Compound, Symmetry, Theory, C11 [GPa]
monoclinic Y₂Sc₆NbB₁₈, "Pm, monoclinic", ML-DFT (r2SCAN), 461
hexagonal La₂TaSb, "P-62m, hexagonal", ML-DFT (r2SCAN), 98
hexagonal Sc₃Zr₃RhTe₂, "P-62m, hexagonal", ML-DFT (r2SCAN), 158
monoclinic ScTa₆AlO₁₈, "Pm, monoclinic", ML-DFT (r2SCAN), 315
monoclinic Zr₂Si₅Ni₃Pd₃, "Cm, monoclinic", ML-DFT (r2SCAN), 267
tetragonal ZnBeS₂, "I-42d, tetragonal", ML-DFT (r2SCAN), 132
orthorhombic Ca₂Pt₂Ag, "Immm, orthorhombic", ML-DFT (r2SCAN), 153
trigonal Tl₃Mn₂VF₉, "P-3m1, trigonal", ML-r2SCAN+U and HSE06, 114
hexagonal ScBaNi₄Si₂, "P-6m2, hexagonal", ML-DFT (r2SCAN), 229
orthorhombic BaCo₇S₁₆, "Ima2, orthorhombic", ML-DFT (r2SCAN), 169
orthorhombic Sc₁₃Zr₃, "Amm2, orthorhombic", ML-DFT (r2SCAN), 118
tetragonal HfNb₂₄Co₂₄C₇, "P4/nbm, tetragonal", ML-DFT (r2SCAN), 348